Rough figures, taken from calculations and perturbed at random

## C in Fd-3m, aluminum at a carbon site paired with a carbon interstitial
approximate HSE06 results
remark: Al_C–C_i(+2) has rearranged away from the named sites
defect-pair binding energy for Al_C(+1) + C_i(+1) → Al_C–C_i(+2): 3.59 eV

## quartz (SiO2) in P3221, nearest-neighbour pair of C substituting for Si and Ga substituting for Si
approximate HSE06 results
remark: the host may rearrange around C_Si–Ga_Si(+1)
binding energy (positive if they attract) (C_Si(+1) + Ga_Si(0) → C_Si–Ga_Si(+1)): 0.5 eV

## rhombohedral LaAlO3, V_Al-V_O pair
approximate HSE06 results
remark: the host may rearrange around v_Al–v_O(+2); the host may rearrange around v_Al–v_O(+1)
ε(+2/+1) above the valence band maximum: 1.15 eV

## 4H-SiC, carbon interstitial beside substitutional silicon on the carbon sublattice
approximate HSE06 results
remark: Si_C–C_i(+2) has rearranged away from the named sites
Fermi-level-dependent binding energy at mid-gap: 2.9 eV

## zircon-type HfSiO4, Al on Si's site next to Ti on Hf's site
approximate HSE06 results
location of ε(-2/-3) above the valence band edge: 7.12 eV

## AlN in P63mc, Fe migration by the vacancy mechanism, wurtzite, on Al's site, paired with a vacancy of Al, charge -3, unpaired electrons: 5
approximate r2SCAN results
migration energy (within the (0 0 1) plane): 2.25 eV

## silicon, nearest-neighbor pair of Te on the Si site and substitutional Ge on the Si sublattice
approximate HSE06 results
energy gain upon Ge_Si(0) + Te_Si(+2) → Ge_Si–Te_Si(+2): 0.23 eV

## SiGe, ordered as zinc blende (the real alloy is random), V_Si-H_i pair
approximate HSE06 results
ε(+1/0) referenced to the valence band edge: -0.42 eV